Estimated by a model fitted to DFT

Calculations on Cu2ZnGeS4(001) covered by CoGe(110) with ML-r2SCAN+rVV10 (remark: this method failed a lab check: work of separation) yield a W_sep of 1.1 J m⁻².

With ML-r2SCAN+rVV10, we obtain for I4122 CdAs2(100) on Pnma Ca2Ge(001) a W_sep of 1.7 J m⁻².

Calculations on V2B3(111) covered by WTe2(001) with ML-r2SCAN+rVV10 yield a W_sep of 0.8 J m⁻².

Calculations on CaZrO3(010) covered by W2B(001) with ML-r2SCAN+rVV10 (remark: this method failed a lab check: work of separation) yield a W_sep of 3.2 J m⁻².

Calculations on LiCoO2(0001) covered by Au(100) with ML-r2SCAN+rVV10 (remark: this method failed a lab check: work of separation) yield a W_sep of 1 J m⁻².

Calculations on Ti4O5(001) covered by TiC(100) with ML-r2SCAN+rVV10 yield a W_sep of 2.3 J m⁻².

Calculations on P63/mmc NiAs(10-10) on R-3m LaSb5O12(10-14) with ML-r2SCAN+rVV10 (remark: this method failed a lab check: work of separation) yield a W_sep of 1 J m⁻².

Calculations on Pb2OClF(010) covered by SiGe(110) with ML-r2SCAN+rVV10 yield a W_sep of 0.7 J m⁻².

With ML-r2SCAN+rVV10, we obtain for CdTe(110) covered by PtSn2(110) (remark: this method failed a lab check: work of separation) a W_sep of 0.7 J m⁻².

With ML-r2SCAN+rVV10, we obtain for KN3(112) covered by HgF2(100) a W_sep of 0.7 J m⁻².

With ML-r2SCAN+rVV10, we obtain for ZnSiAs2(101) covered by Na3AgO2(110) a W_sep of 1.1 J m⁻².

Calculations on ScPtSb(110) covered by LaMg(110) with ML-r2SCAN+rVV10 (remark: this method failed a lab check: work of separation) yield a W_sep of 2.1 J m⁻².

With ML-r2SCAN+rVV10, we obtain for RbO(011) covered by monoclinic MoO2(10-1) (remark: this method failed a lab check: work of separation) a W_sep of 0.6 J m⁻².

Calculations on Sm2O2Te(101) covered by Pt(110) with ML-r2SCAN+rVV10 (remark: this method failed a lab check: work of separation) yield a W_sep of 2 J m⁻².

With ML-r2SCAN+rVV10, we obtain for Ca2Sn(100) covered by W5Si3(100) (remark: this method failed a lab check: work of separation) a W_sep of 2.1 J m⁻².

With ML-r2SCAN+rVV10, we obtain for AgGaSe2(101) covered by Rh2S3(100) a W_sep of 0.6 J m⁻².

With ML-r2SCAN+rVV10, we obtain for SrSi6N8(100) covered by ZrC(100) (remark: this method failed a lab check: work of separation) a W_sep of 2.5 J m⁻².

Calculations on CuAu3(110) covered by Ni(100) with ML-r2SCAN+rVV10 yield a W_sep of 3.4 J m⁻².

Calculations on NiGe(101) covered by LaNi2(100) with ML-r2SCAN+rVV10 yield a W_sep of 2.9 J m⁻².

Calculations on SiO2(001) [P4_12_12] covered by In(110) with ML-r2SCAN+rVV10 (remark: this method failed a lab check: work of separation) yield a W_sep of 1.2 J m⁻².

With ML-r2SCAN+rVV10, we obtain for R-3 La4Ti3O12(0001) on Pna21 BeSiN2(100) a W_sep of 2.8 J m⁻².

Calculations on Y2C(0001) covered by TiGa3(101) with ML-r2SCAN+rVV10 yield a W_sep of 2.5 J m⁻².

With ML-r2SCAN+rVV10, we obtain for an Ag(001) coating on MoC(10−11) (tungsten carbide structure) (remark: this method has passed no lab check, and failed one on pairs that react) a W_sep of 2.3 J m⁻².

Calculations on P6/mmm ThNi2(10-11) on Cmcm ScSi(111) with ML-r2SCAN+rVV10 yield a W_sep of 2.7 J m⁻².